# Learned estimates of DFT results for possibly hypothetical materials (not simulated directly)

With ML-r2SCAN, we obtain for the (013) facet of Sr-Cd-In compound SrCd2In (Amm2, no. 38) a surface energy of 0.65 J/m2.

With ML-r2SCAN+rVV10 with HSE06 band edges, we obtain for TiSi2(111) [Fddd]/tetragonal Pb2ZrTiO6(110) [perovskite (100)] (remark: this method failed a lab check) an electron barrier of 0.85 eV.

Calculations on Pb(001) deposited on LiAlO2(100) with ML-r2SCAN+rVV10 (remark: this method failed a lab check) yield a work of separation of 0.29 J/m².

With ML-r2SCAN+rVV10, we obtain for Hf6SiAs3 (P4/mbm, no. 127) a bulk modulus of 149 GPa.